Approximate values from a learned model for real and hypothetical materials (not calculations):

We ran ML-r2SCAN+rVV10 on P21/c XeF4(10-2) on top of I4/m CsAgO(110) (remark: this method failed a lab check) and found that its ideal work of separation (W_sep) is 0.59 J m-2.